Properties predicted by machine learning for known or invented materials (not simulated directly).

- Ba2Ni3Sb4 (P-4m2): ML-DFT-r2SCAN E_form -0.63 eV/atom
- Mg2GaNbO6 (R3): ML-DFT-r2SCAN average electron effective mass 2.58 mₑ
- ErPd4Ag (F-43m): ML-DFT-r2SCAN G-modulus 52 GPa
- orthorhombic V2SiO5 (#70), vacancy on the O sublattice (v_{O}): ML-DFT-HSE06 (remark: further charges may be stable) transition level ε(0/−) measured from the VBM 2.84 eV
- amorphous Ge0.84B0.16O1.752N0.112: ML-r2SCAN with HSE06's shift (remark: a learned potential made the glass; this method failed a lab check) predicted Tauc-plot optical bandgap 4.68 eV
- interface between Pd (111) and WO3 (010): ML-r2SCAN+rVV10 (remark: this method failed a lab check) work of separation 0.63 J m-2
- interface of Ga0.625Al0.375P with GaP0.625As0.375, pseudomorphic on GaAs(001): ML-HSE06 + spin-orbit coupling (remark: this method failed a lab check) band offset VBM(Al0.375Ga0.625P) − VBM(GaAs0.375P0.625) -0.35 eV
- amorphous Ge85Y15 oxynitride with 26% N: ML-DFT-HSE06 (remark: a learned potential made the glass) predicted energy gap including band tails 3.69 eV
- amorphous Ga8Ge8Se55Te29: ML-DFT-HSE06 (remark: a learned potential made the glass) predicted electronic band gap ignoring tail states 1.63 eV
- orthorhombic PrPtSn3 (#65), (010) face: an ML model of the study of adsorption in HSE06 (starting from r2SCAN's structures) adsorption energy E_ads of CO calculated with the HSE06 hybrid functional -0.74 eV
- In2Bi3BO9 (I-42m): ML-DFT-r2SCAN average lattice thermal conductivity κ_L at 300 K without isotope scattering (Boltzmann transport equation, r2SCAN) 1.42 W/(m K)
- Sc28InAs24Te8 (P-3m1), (0001) surface: ML-r2SCAN+rVV10 surface energy 0.31 J m-2
- Ba2Zn3F10 (C2/m), temperature: 300: ML-DFT-r2SCAN average lattice thermal conductivity κ_L at 300 K without isotope scattering (Boltzmann transport equation, r2SCAN) 1.30 W/(m K)
- Y3Be3GaSi (C2/c), (111) surface: ML-DFT-r2SCAN surface energy 1.39 J m-2
- Pr2ZnNiO6 (P21/c): ML-DFT-r2SCAN average electron effective mass 1.36 mₑ
- monoclinic Zn(NH2)Cl (#13): ML-DFT-r2SCAN total (electronic + ionic) dielectric constant 5.51